formula  symmetry  functional  result
Ca2NiIn  P-3c1  ML-r2SCAN  net magnetic moment μ 0.00 Bohr magnetons per atom
Ni5ZnRh2 intermetallic  I4/mmm, No. 139  ML-r2SCAN  universal anisotropy index A^U 1.0
ScPd11Al intermetallic  C2/m, No. 12  ML-r2SCAN  imaginary part of the interband dielectric function at 1.5 eV 30
Ca5Hg10Se12S3  P2/c  ML-HSE06  sub-bandgap reflectance 0.20